# Learned estimates of DFT results

When ZnIn<sub>3</sub>AsTe<sub>4</sub> (space group P-1) is calculated with ML-r2SCAN with spin–orbit coupling, the valence-band spin-splitting coefficient α is 0.1341 eV Å.
We ran ML-r2SCAN with spin–orbit coupling on Cs<sub>3</sub>K<sub>2</sub>IO<sub>6</sub> (space group C2/m) and found that its valence-band spin-splitting coefficient α is 0.0000 eV Å.